crystal  space group  system  functional  remark  result
Rb8Ba6Lu6SnTe7O42  R-3  interstitial Lu  ML-DFT-HSE06  further charges may be stable  donor level (+/0) above E_v 3.58 eV
AuSrGaAsS  R-3m  neutral vacancy on the S sublattice, S-rich conditions  ML-DFT-r2SCAN  -  energy of formation 3.87 eV